tetragonal Cu2VTe6 (copper vanadium telluride) (P42/mnm) / ML-r2SCAN+U / v_m 2.04 km s⁻¹